Estimates, from a fitted model

ML-estimated highest optical phonon frequency [wavenumbers]:
BiTl₃S₃ is 290
cobalt trichloride is 382
Na2PbCr2O8 is 893
LaNaRb₂Cl₆ is 259
FeSiP₂ is 513
C₃P₈ is 1140
Ba₂Si₂CdO₇ is 974
scandium thiophosphate is 608
K0.08Rb0.92AuN2 is 1423
IrSnYb is 208
Rb₂B₂Ti₃O₁₀ is 1259
Nd₄O₃N₂ is 541
Sc0.05Ti0.95N is 605
Nd₁.₈Y₁.₂Hg₀.₅SiS₇ is 527
Sr0.04Ca0.96O1.968 is 870
Mn₃Ge₂Te₆ is 270
RbKS₂O₇ is 1251
HBrO is 2337
HgH₄C₂O₆ is 3032
SbAgP₂Se₆ is 452
InP₀.₄Sb₀.₆ is 310
Re₄Cr₂S₁₁ (C2/c) is 461
LaAuN2 is 704
NbKSi₃Se₉ (P-6c2) is 521
Cs3Na2MnF9 is 528
BaSe₀.₉₄Ge₀.₀₆ is 140
Ga₆Tl₂Al₂Mn₆Se₁₉ is 343
AuN₃ is 2015
TiW₂O₈ is 1040
Rh₂Nb₄O₁₃ is 849
CuMnTb₂O₆ (P2₁/c) is 641
Rb3PbSe3 is 177